# Machine-learning estimates for materials that may not exist

ML-r2SCAN with HSE06 band edges run on ErGa3 on Si(111) (remark: this method failed a lab check; 4f levels left out) finished: n-type barrier height = 0.38 eV
ML-r2SCAN+rVV10 run on non-crystalline Hf₀.₆₉Pb₀.₃₁O₁.₆₉ (remark: a learned potential made the glass) finished: Young's modulus E = 86 GPa
ML-r2SCAN meta-GGA run on intermetallic SrSn₄Ga₂ (Cmmm, orthorhombic), (041) surface finished: specific surface energy = 0.46 J m-2
ML-r2SCAN with hybrid band edges run on amorphous Hf₀.₈Y₀.₂O₁.₉ gate dielectric on GaN (remark: a learned potential made the glass; this method failed a lab check) finished: conduction-edge offset (barrier for electrons) = 1.81 eV
an ML model of the study of a defect (r2SCAN+rVV10, against HSE06's band edges) run on In₃S₆Sb (P2₁/m, monoclinic), sulfur self-interstitial (remark: further charges may be stable) finished: formation energy of the defect with the Fermi level at mid-gap, under growth conditions that favour it = 0.99 eV
ML-r2SCAN meta-GGA run on Y8Al5In5Co2 (I-4m2) finished: shear modulus G = 44.8 GPa
ML-r2SCAN+rVV10 run on Ga₄AlAs₅ (gallium aluminum arsenide) (R3m, rhombohedral), Al–Ga antisite pair, charge: 0 finished: formation energy of a close antisite pair = -0.07 eV
ML-r2SCAN+rVV10 with HSE06 band edges run on cubic BaS(100) on top of cubic ZnS(100) finished: barrier height for holes going from the film to the substrate = -0.32 eV
ML-r2SCAN meta-GGA run on Sr3Al12In3N17 (P21) finished: estimated band gap E_g = 2.82 eV
ML-r2SCAN meta-GGA run on lithium hexathiohypodiphosphate (Li₄P₂S₆) (P3̄m1, trigonal) finished: bulk modulus B = 36.1 GPa
an ML model of a learned potential run on non-crystalline As₁₈Ge₈Se₄₆Te₂₈ finished: mass per unit volume = 4.64 g cm⁻³
ML-r2SCAN with hybrid band edges run on amorphous Ta₀.₉Si₀.₁O₂.₄₅ gate dielectric on Si (remark: a learned potential made the glass; this method failed a lab check) finished: conduction-edge offset (barrier for electrons) = 0.63 eV
ML-r2SCAN with HSE06 band edges run on SrGe2O5 (P-1), N on O's site, in the growth that favours it most (remark: further charges may be stable) finished: defect formation energy E^f for a mid-gap Fermi level = 2.77 eV
ML-r2SCAN meta-GGA run on intermetallic Y₃Au₄Al₁₂ (P6₃/mmc, hexagonal) finished: shear modulus G = 60 GPa
ML-r2SCAN with HSE06's shift run on non-crystalline B₀.₅₄In₀.₄₆O₁.₅ (remark: a learned potential made the glass; this method failed a lab check) finished: estimated Tauc bandgap E_g = 3.71 eV
ML-HSEsol run on Cs₂LiAlAs₂ (cesium lithium aluminum arsenide) (Cmce, orthorhombic) finished: ion-clamped dielectric constant = 6.18
ML-r2SCAN meta-GGA run on Y₅ZrN₆ (yttrium zirconium nitride) (C2/m, monoclinic), (130) surface finished: vacuum work function = 1.78 eV
ML-r2SCAN, quasi-harmonic to first order run on intermetallic BeZn₁₅ (Amm2, orthorhombic) finished: mean linear thermal expansion coefficient at 300 K from r2SCAN = 22.2 ppm/°C
ML-r2SCAN+rVV10 with HSE06 band edges run on 1L PtS₂/Cu(100) (remark: this method failed a lab check) finished: n-type barrier height = 1.03 eV
ML-G0W0 with spin-orbit coupling run on Al₁₅Li₂Mg₆O₃₂Ta (R3̄m, rhombohedral) finished: estimated band gap E_g = 7.58 eV
ML-HSE06 hybrid DFT run on Br₁₀Mg₉O₄ (P4/n, tetragonal) finished: estimated band gap E_g = 5.25 eV
ML-HSE06 + spin-orbit coupling run on CdTe/ZnTe heterojunction, strained to CdTe (001) (remark: this method failed a lab check) finished: barrier height for electrons going from the first layer to the second layer = 0.36 eV
ML-r2SCAN+rVV10 run on BaIr₂Te₂ (barium iridium telluride) (C2/c, monoclinic) finished: bulk modulus B = 81 GPa
an ML model of a dielectric-dependent hybrid + spin-orbit coupling run on β-Al₁.₂₅In₀.₂₅Ga₀.₅O₃/β-Al₁.₅Ga₀.₅O₃ heterojunction, strained to β-Al₁.₂₅In₀.₅Ga₀.₂₅O₃ (001) (remark: this method failed a lab check) finished: barrier height for electrons going from the first layer to the second layer = 0.59 eV